Estimates for ideal, clean interfaces

Compound & Method & Remark & Result \\
\hline
Fm-3m Cu(100) on Fm-3m Co(110) & ML-r2SCAN+rVV10 & - & work of separation (WoS) 3.1 J/m^2 \\
HgF$_2$(110) (Fm$\bar{3}$m)/Ho$_2$O$_2$Se(01$\bar{1}$1) (P$\bar{3}$m1) stack & ML-r2SCAN+rVV10 & - & work of separation (WoS) 1.58 J/m^2 \\
LaCd(110) (Pm$\bar{3}$m)/NbIr(101) (P4/mmm) stack & ML-r2SCAN+rVV10 & - & work of separation (WoS) 2.82 J/m^2 \\
TiS$_3$(001) (P2$_1$/m)/Al$_2$O$_3$(11$\bar{2}$3) (R$\bar{3}$c) stack & ML-r2SCAN+rVV10 & - & work of separation (WoS) 0.53 J/m^2 \\
CoAl(100) (Pm$\bar{3}$m)/LaH$_2$(111) (Fm$\bar{3}$m) stack & ML-r2SCAN+rVV10 & - & work of separation (WoS) 3.25 J/m^2 \\
W(100) (Im$\bar{3}$m)/Mg(10$\bar{1}$0) (P6$_3$/mmc) stack & ML-r2SCAN+rVV10 & - & work of separation (WoS) 3.18 J/m^2 \\
ZnSb(010) (Pbca)/ZrO$_2$(111) (P2$_1$/c) stack & ML-r2SCAN+rVV10 & - & work of separation (WoS) 0.57 J/m^2 \\
CoB(210) (Pnma)/NiMnSb(110) (F$\bar{4}$3m) stack & ML-r2SCAN+rVV10 & - & work of separation (WoS) 3.03 J/m^2 \\
Dy(0001) (P6$_3$/mmc)/MgF$_2$(100) (P4$_2$/mnm) stack & ML-r2SCAN+rVV10 & this method failed a lab check: work of separation & work of separation (WoS) 0.96 J/m^2 \\
SrPd$_2$(111) (Fd$\bar{3}$m)/ThN(100) (Fm$\bar{3}$m) stack & ML-r2SCAN+rVV10 & - & work of separation (WoS) 1.57 J/m^2 \\
Pbca ZnSb(100) on F-43m ZnS(110) & ML-r2SCAN+rVV10 & - & work of separation (WoS) 0.31 J/m^2 \\
Hf$_3$Te$_2$(001) (I4/mmm)/AcH$_2$(110) (Fm$\bar{3}$m) stack & ML-r2SCAN+rVV10 & - & work of separation (WoS) 0.86 J/m^2 \\
I4/mcm W5Si3(100) on Cmc21 BaMgF4(010) & ML-r2SCAN+rVV10 & this method failed a lab check: work of separation & work of separation (WoS) 0.61 J/m^2 \\
AgMg(110)/PtCoO$_2$(01$\bar{1}$2) interface & ML-r2SCAN+rVV10 & this method has passed no lab check, and failed one on pairs that react & interfacial cleavage energy 2.2 J/m^2 \\
NbRh$_3$(110) (Pm$\bar{3}$m)/Ti$_2$N(111) (P4$_2$/mnm) stack & ML-r2SCAN+rVV10 & - & work of separation (WoS) 5.01 J/m^2 \\
Ti$_3$Se$_4$(10$\bar{1}$0) (P6$_3$/m)/NbSb$_2$(10$\bar{1}$) (C2/m) stack & ML-r2SCAN+rVV10 & - & work of separation (WoS) 1.36 J/m^2 \\
I41md TaAs(001) on Pnma Ni3B(001) & ML-r2SCAN+rVV10 & - & work of separation (WoS) 5.22 J/m^2 \\
DyH$_2$(111) (Fm$\bar{3}$m)/Ca$_3$AsN(100) (Pnma) stack & ML-r2SCAN+rVV10 & this method failed a lab check: work of separation & work of separation (WoS) 0.81 J/m^2 \\
Pnma SrCaSi(100) on I-42d CuBS2(103) & ML-r2SCAN+rVV10 & - & work of separation (WoS) 1.27 J/m^2 \\
LaCuO$_3$(10$\bar{1}$4) (R$\bar{3}$c)/ThO$_2$(110) (Fm$\bar{3}$m) stack & ML-r2SCAN+rVV10 & this method failed a lab check: work of separation & work of separation (WoS) 1.58 J/m^2 \\
Hf(0001)/MoSi$_2$(110) interface & ML-r2SCAN+rVV10 & this method has passed no lab check, and failed one on pairs that react & interfacial cleavage energy 4.34 J/m^2 \\
Bi$_2$Se$_3$(0001) (R$\bar{3}$m)/ThO$_2$(111) (Fm$\bar{3}$m) stack & ML-r2SCAN+rVV10 & - & work of separation (WoS) 0.5 J/m^2 \\
Cu$_2$SnTe$_3$(101) (Imm2)/Ti$_5$Si$_3$(0001) (P6$_3$/mcm) stack & ML-r2SCAN+rVV10 & - & work of separation (WoS) 2.51 J/m^2 \\
NiSi$_2$(110) (Fm$\bar{3}$m)/InGaSb$_2$(001) (P$\bar{4}$m2) [zincblende (100)] stack & ML-r2SCAN+rVV10 & this method failed a lab check: work of separation & work of separation (WoS) 0.82 J/m^2 \\
ErSb(100) (Fm$\bar{3}$m)/Nb$_3$Ge(110) (Pm$\bar{3}$n) stack & ML-r2SCAN+rVV10 & - & work of separation (WoS) 2.31 J/m^2 \\
MnIr(110) (P4/mmm)/La$_2$SiO$_5$(100) (P2$_1$/c) stack & ML-r2SCAN+rVV10 & this method failed a lab check: work of separation & work of separation (WoS) 1.31 J/m^2 \\
TaNi$_3$(001) (Pmmn)/Na$_3$P(10$\bar{1}$0) (P6$_3$/mmc) stack & ML-r2SCAN+rVV10 & this method failed a lab check: work of separation & work of separation (WoS) 1.53 J/m^2 \\
Fm-3m Pt(100) on Fd-3m LaMg2(100) & ML-r2SCAN+rVV10 & - & work of separation (WoS) 4.48 J/m^2 \\
P63mc ZnO(10-10) on Fdd2 PtF4(010) & ML-r2SCAN+rVV10 & - & work of separation (WoS) 0.88 J/m^2 \\
ZrMo$_2$O$_8$(20$\bar{1}$) (C2/c)/MgMoN$_2$(0001) (P6$_3$/mmc) stack & ML-r2SCAN+rVV10 & - & work of separation (WoS) 2.01 J/m^2 \\
F-43m ZnSe(110) on P4/nmm LaSF(001) & ML-r2SCAN+rVV10 & - & work of separation (WoS) 0.28 J/m^2 \\
Pt(100) (Fm$\bar{3}$m)/PtSe$_2$(0001) (P$\bar{3}$m1) stack & ML-r2SCAN+rVV10 & - & work of separation (WoS) 1.82 J/m^2 \\